Machine-learning estimates, not calculations

P63/mmc V2AlC(10-10)/P-3m1 SrMg2As2(10-11) by ML-r²SCAN+rVV10 (remark: this method failed a lab check: work of separation) => work of separation per unit area 1.04 J/m^2
Fd-3m LiGa(111)/Ccce AuSn4(001) by ML-r²SCAN+rVV10 => work of separation per unit area 1.23 J/m^2
I4/mcm Zr2Ni(110)/P63/mmc Ru(0001) by ML-r²SCAN+rVV10 => work of separation per unit area 4.87 J/m^2
Pm-3m LiTl(110)/Fm-3m YSe(100) by ML-r²SCAN+rVV10 => work of separation per unit area 0.72 J/m^2
Fm-3m Th(111) on I41md TaAs(101) by ML-r²SCAN+rVV10 => work of separation per unit area 3.03 J/m^2
P6/mmm LaGa2(10-11)/I4/mcm CoSn2(100) by ML-r²SCAN+rVV10 => work of separation per unit area 1.85 J/m^2
P63/mmc CuS(0001)/Fm-3m TaN(100) by ML-r²SCAN+rVV10 => work of separation per unit area 2.22 J/m^2
I4/mmm Mn2Au(001)/P-3m1 CaZn2As2(10-11) by ML-r²SCAN+rVV10 (remark: this method failed a lab check: work of separation) => work of separation per unit area 1.65 J/m^2
Pm-3m LaMg(110)/Pmc21 InGaN2(010) [wurtzite (10-10)] by ML-r²SCAN+rVV10 (remark: this method failed a lab check: work of separation) => work of separation per unit area 3.07 J/m^2
Im-3m Ta(110)/I41md NbAs(001) by ML-r²SCAN+rVV10 => work of separation per unit area 4.97 J/m^2
Pnma PdGe(011) on I-42d AgGaTe2(101) by ML-r²SCAN+rVV10 (remark: this method failed a lab check: work of separation) => work of separation per unit area 0.91 J/m^2
P6/mmm SrPd5(0001) on Pm-3m TbMg(100) by ML-r²SCAN+rVV10 => work of separation per unit area 4.01 J/m^2
Fm-3m Ag(111)/Pm-3m HoHg(111) by ML-r²SCAN+rVV10 => work of separation per unit area 2 J/m^2
P-3m1 NiTe2(0001)/Fm-3m Rb2PtCl6(111) by ML-r²SCAN+rVV10 (remark: this method failed a lab check: work of separation) => work of separation per unit area 0.31 J/m^2
P42/nmc ZrO2(101)/Imma Zn2SnO4(101) [spinel (111)] by ML-r²SCAN+rVV10 => work of separation per unit area 1.19 J/m^2
Pm-3m ScPt3(110) on P-6m2 NbN(10-11) by ML-r²SCAN+rVV10 => work of separation per unit area 4.47 J/m^2
CuAl2-structured Ta2B(101)–Rh(111) interface by ML-r²SCAN+rVV10 (remark: this method has passed no lab check, and failed one on pairs that react) => interface separation energy 5.53 J/m^2
I41md NbP(001)/I4/mcm Nb5Si3(100) by ML-r²SCAN+rVV10 => work of separation per unit area 4.35 J/m^2
I4/mmm Gd2BiO2(103)/P63/mmc WB2(0001) by ML-r²SCAN+rVV10 => work of separation per unit area 2.79 J/m^2
P42/mnm IrO2(101)/Cmcm InPO4(010) by ML-r²SCAN+rVV10 (remark: this method failed a lab check: work of separation) => work of separation per unit area 0.93 J/m^2
I4/mcm Zr2Ni(110)/Fm-3m SrF2(111) by ML-r²SCAN+rVV10 (remark: this method failed a lab check: work of separation) => work of separation per unit area 0.95 J/m^2
P63mc MgTe(11-20)/C2/c LaNbO4(010) by ML-r²SCAN+rVV10 => work of separation per unit area 0.83 J/m^2
Fm-3m Au(100)/Imma BaPbO3(121) by ML-r²SCAN+rVV10 (remark: this method failed a lab check: work of separation) => work of separation per unit area 1.32 J/m^2
P42/nmc Nb4O5(201)/R-3m Bi(0001) by ML-r²SCAN+rVV10 => work of separation per unit area 0.72 J/m^2